Estimates, from a fitted model

Columns: ML-estimated volume per atom [Å^3]; ML-estimated characteristic Debye temperature [K]; ML-estimated room-temperature thermal conductivity [W m⁻¹ K⁻¹]
Li8Gd7Si10: 18.96 374 3.7
Na3ErBr6: 30.3 163 0.75
AlBa2S5Y: 25.9 281 1.0
H13RuAs5Br2O2: 14.14 193 1.2
FeAsH4NO4F: 10.02 356 1.3
Ga2Se2.82Al0.18: 24.6 237 1.7
LuC3O5N9H2: 13.53 271 3.0
Hf2Te4Cl2O11: 17.22 236 1.6